Estimates, from a fitted model

Columns: ML-estimated lattice thermal conductivity κ_L [W/(m K)]; ML-estimated enthalpy of formation from the elements [eV/atom]; ML-estimated bulk modulus [GPa]; ML-estimated thermal conductivity λ [W/mK]; ML-estimated melting temperature T_m [kelvin]
Ta₄S₃ | 7.2 -0.9 144 3.91 2107
InCuSb2 | 3.74 -0.11 54 24.5 725
InZnAgTe₃ | 1.49 -0.39 39.6 1.02 1074
FeBaSb | 2.36 -0.62 40.7 1.80 1372
SrZn4Ge2As6 | 1.89 -0.37 58 1.54 1214
Yb₀.₉Ca₀.₁Mg₂Sb₂ | 2.45 -0.8 41.6 2.32 1413
BiIrSe0.85S0.15 | 5.2 -0.36 133 3.59 1537
Os₂AlNb | 10.9 -0.53 288 10.4 2509
FeH₃ (P4₂/mnm, #136) | 21.1 0.07 104 16.5 803
SrFeSb6 | 1.03 -0.31 51 1.03 1017
BiCuCrO | 2.30 -0.69 82 5.9 1179
Mn₀.₉₉Ni₀.₀₁As₂ | 4.53 -0.26 73 3.88 1116
Al₂Ca₅P₆ | 2.53 -1.2 61 2.36 1663
Pr₀.₇₂Zr₀.₁₈Fe₄Sb₁₂ | 1.19 -0.21 90 1.52 1195
CoNiBi6 | 1.08 0.02 50 6.9 677
Ta₀.₈₁Co₀.₇₄Ir₀.₂₆Sb | 2.76 -0.37 156 3.02 1604